Surrogate-model predictions for possibly hypothetical materials (not first-principles results):

## glassy W₁₇.₉Mg₁₀.₇La₂.₈O₆₈.₆
ML-r²SCAN+rVV10 results
remark: a learned potential made the glass
formation energy: -2.58 eV/atom

## (10-14)-oriented Hf₂Mg₂C surface (space group #194)
ML-r2SCAN meta-GGA results
work function: 3.68 eV

## Zn₀.₈₇₅Mg₀.₁₂₅S₀.₉₃₇₅Te₀.₀₆₂₅/Zn₀.₇₅Mg₀.₂₅S₀.₇₅Te₀.₂₅ heterojunction, (001) orientation, at the in-plane lattice constant of GaAs
ML-HSE06 + spin-orbit coupling results
remark: this method failed a lab check
electron barrier from the first layer into the second: 0.01 eV

## Nb (100) [Im-3m]/Te (10-10) [P3₁21] stack
ML-r²SCAN+rVV10 with HSE06 band edges results
remark: this method failed a lab check
electron barrier: 0.41 eV

## W₃NSe₂ (space group #71)
ML-DFT (PBEsol) results
resistivity at 300 K: 41.7 μΩ cm

## (12-1)-oriented Bi₅P₂Pb₅ surface (space group #12)
ML-r2SCAN meta-GGA results
work function: 3.96 eV

## Zr2Rh on InGaP2(110)
ML-r2SCAN meta-GGA results
interface energy: -0.76 J/m²

## glassy AsSbTe (atomic ratio As:Sb:Te = 13:27:60)
ML-r²SCAN+rVV10 results
remark: a learned potential made the glass
formation energy: 0.05 eV/atom